Estimates, from a fitted model

For each compound: ML-estimated a-axis length [Å]; ML-estimated total thermal conductivity [W/(m K)]; ML-estimated formation enthalpy [eV/atom]; ML-estimated average atomic volume [Å³]
BaZn (Pm-3m, #221) is 4.05, 20.1, -0.20, 34.4
PrMgCo4 (P6/mmm, #191) is 6.05, 13.4, -0.12, 15.47
NaAl7 (R-3m, #166) is 7.5, 49.4, -0.03, 19.04
NdZnGa3 (I4mm, #107) is 4.32, 22.6, -0.53, 19.18
Pr2Zr3Cu9P7 (P-6, #174) is 8.5, 4.72, -0.82, 15.56
Tb3Ga (Pm-3m, #221) is 4.91, 7.0, -0.42, 26.8
Ba0.8Sc0.2B6 (Pm-3m, #221) is 5.32, 15.9, -0.45, 10.68
Ag1.16Zr0.84Si (P-62m) is 6.8, 9.5, -0.50, 17.13
Tm11PdMg2 (P6_3/mmc, #194) is 8.9, 5.7, -0.20, 27.8
Pr2Ga2Y (P4/mbm) is 6.9, 3.93, -0.61, 27.0
FePdPtRh (Fm-3m, #225) is 3.91, 48.8, -0.17, 14.07
Rb6Co2O5 (P4_2/mnm, #136) is 7.5, 1.18, -1.38, 22.5
Lu0.61Yb0.39VO4 (I4_1/amd, #141) is 7.3, 5.0, -3.16, 12.92
CaMg2Cu9 (P6_3/mmc, #194) is 5.26, 76, -0.10, 14.74
BaNiP (P2_13, #198) is 4.85, 8.3, -0.92, 22.1
LiTi0.07Nb0.93 (Fm-3m, #225) is 5.39, 20.6, 0.11, 17.51